Surrogate-model predictions

| crystal | space group | system | theory | result |
|---|---|---|---|---|
| tetragonal strontium titanium oxide | - | Al_Sr-Fe_Ti pair | ML-predicted HSE06 | E_bind (energy released on pairing) for EF = Ev + Eg/2 0.02 eV |
| monoclinic hafnium dioxide | - | W_Hf-Na_i pair | ML-predicted HSE06 | E_bind (energy released on pairing) for W_Hf⁰ + Na_i⁺¹ -> (W_Hf-Na_i)⁺¹ 0.15 eV |
| cubic yttrium(III) oxide | - | Hf_Y-Li_Y pair | estimated HSE06 | E_bind (energy released on pairing) for n-type limit, EF = Ec 0.1 eV |
| α-quartz silicon dioxide | No. 154 | As_O-H_i pair | surrogate HSE06 | E_bind (energy released on pairing) for n-type limit, EF = Ec -0.47 eV |
| rutile SnO2 | P42/mnm | Cu on Sn's site next to N on O's site | estimated HSE06 | E_bind (energy released on pairing) for Cu_Sn⁰ + N_O⁺⁴ -> (Cu_Sn-N_O)⁺⁴ 4.27 eV |
| germanium (Ge) | - | Al_Ge-Zn_Ge pair | surrogate HSE06 | E_bind (energy released on pairing) for n-type limit, EF = Ec -0.93 eV |
| corundum (aluminium oxide) | - | Cd_Al-Ti_Al pair | estimated HSE06 | E_bind (energy released on pairing) for Cd_Al⁰ + Ti_Al⁺¹ -> (Cd_Al-Ti_Al)⁺¹ 0.22 eV |
| wurtzite GaN | P63mc | Mg on Ga's site next to Re on Ga's site | ML-predicted HSE06 | E_bind (energy released on pairing) for Mg_Ga⁻¹ + Re_Ga⁰ -> (Mg_Ga-Re_Ga)⁻¹ 0.17 eV |